Surrogate-model predictions

We ran estimated HSE06 on Co interstitial in charge state +3 in zinc-blende GaAs and found that its long-range migration barrier is 1.12 eV.
We ran estimated HSE06 on the nearest-neighbour configuration of a single K interstitial and one H atom in an interstitial position in silicon (remark: shallow levels aren't counted) and found that its ε(+2/0) above the valence band maximum is 0.19 eV.
When the nearest-neighbour configuration of one Nb atom in place of a host Hf atom and an extra Fe atom between lattice sites in monoclinic HfO2 (P21/c) is calculated with surrogate HSE06, the association energy for Nb_Hf(+1) + Fe_i(+3) → Nb_Hf–Fe_i(+4) is -0.56 eV.
When substitutional N on the O site and one Li atom in place of a host Y atom side by side in bixbyite Y2O3 is calculated with ML-estimated HSE06, the binding energy (positive if they attract) (between neutral defects) is 3.48 eV.
When substitutional Ca on the La site as a nearest neighbour of the Be interstitial in rhombohedral perovskite LaAlO3 is calculated with ML-HSE06, the binding energy (positive if they attract) (Ca_La(-1) + Be_i(+2) → Ca_La–Be_i(+1)) is 0.75 eV.
When Fe occupying one Hf site and Ta substituting for Hf on neighbouring sites in Hf0.5Zr0.5O2 in hafnia's polar orthorhombic form, with Hf and Zr in alternate (001) planes is calculated with ML-predicted HSE06 (remark: shallow levels aren't counted), the E(-2/-3) − E_VBM is 5.23 eV.
We ran ML-estimated HSE06 on fluorine in place of one oxygen atom paired with a P_O substitution in α-quartz SiO2 and found that its binding energy of the neutral pair is 4.31 eV.
When an extra Cl atom between lattice sites in the first coordination shell of the Ge_Mg substitutional defect in rock-salt MgO is calculated with ML-estimated HSE06 (remark: shallow levels aren't counted), the transition level above valence band (+3/+2) is 2.18 eV.
We ran ML-predicted HSE06 on the first-neighbour pair formed by one Mo atom in place of a host Ga atom and an extra Ga atom between lattice sites in β-Ga2O3 (remark: shallow levels aren't counted) and found that its +1/-1 level, VBM-referenced is 4.15 eV.
When a complex of a vacant O site and vanadium in an interstitial position in cubic In$_2$O$_3$ is calculated with ML-predicted HSE06, the binding energy (positive if they attract) (v_O(+2) + vanadium_i(+3) → v_O–vanadium_i(+5)) is -1.62 eV.
We ran ML-predicted HSE06 on a vacancy of Zr next to interstitial Fe in ZrSiO4 (I41/amd) and found that its pair binding energy (v_Zr(-1) + Fe_i(+2) → v_Zr–Fe_i(+1)) is 5.25 eV.
We ran estimated r2SCAN on the -1 state of P atom at an interstitial site in GeO2 (P42/mnm) (rutile) and found that its kinetic barrier to long-range diffusion is 1.55 eV.
We ran ML-HSE06 on substitutional C on the S sublattice next to an extra, interstitial Be atom in sphalerite (ZnS) and found that its pair binding energy for a Fermi level at mid-gap is 3.22 eV.
We ran ML-HSE06 on a complex of Nb substituting for W and Mg on the W sublattice at nearest-neighbour separation in 2H-WSe2 (P63/mmc) and found that its Fermi-level-dependent binding energy at mid-gap is -0.26 eV.
We ran ML-predicted HSE06 on Li on Al's site next to interstitial Mn in alpha-Al2O3 and found that its neutral complex dissociation energy is 8.87 eV.
We ran surrogate HSE06 on the first-neighbour pair formed by an extra Fe atom between lattice sites and B occupying one Zn site in wurtzite ZnO (P63mc) and found that its pair binding energy for a Fermi level at mid-gap is 0.14 eV.